Crystal & Space group & Functional & Resistivity scaling figure of merit ρλ for the best axis [×10⁻¹⁶ Ω m²] \\
\hline
Mg$_3$ZrGaCoRh$_6$ & P3m1, #156 & ML-DFT (r2SCAN) & 19.7 \\
Ga$_2$Au$_7$Mo$_{12}$ & P$\bar{3}$, #147 & ML-DFT (r2SCAN) & 13.6 \\
CrAu4Zn3 & R-3m & ML-DFT (r2SCAN) & 12.2 \\
Mo$_4$SnC$_2$P & P$\bar{6}$m2, #187 & ML-DFT (r2SCAN) & 9.2 \\